According to ML-r2SCAN+rVV10, Ta3In9Se4S8 (space group Pm) has an εs of 27.4.